Surrogate-model predictions

At the estimated HSE06 level, Y substituting for Hf and W substituting for Hf side by side in o-HfO2 in Pca21 shows a binding energy (positive if they attract) (between neutral defects) of 3.15 eV.
At the estimated HSE06 level, the N_O-Si_La pair in hexagonal La2O3 shows an association energy for N_O(-1) + Si_La(-1) → N_O–Si_La(-2) of 0.38 eV.
According to ML-HSE06, W replacing a Ga atom paired with an extra, interstitial Li atom in beta-Ga2O3 in C2/m has a binding energy of the +1 complex of 0.07 eV.
According to estimated r2SCAN, O_Si bound to a nearest-neighbour Si vacancy with charge +2 in 4H-SiC has an energy barrier for diffusion (excluding formation) of 5.88 eV.